Estimates for ideal, clean interfaces

ML-estimated r2SCAN+rVV10 predicts that La (111) bonded to FeB-structured HfSi (210) (remark: this method has passed no lab check, and failed one on pairs that react) has a work of separation of 2.4 J/m2.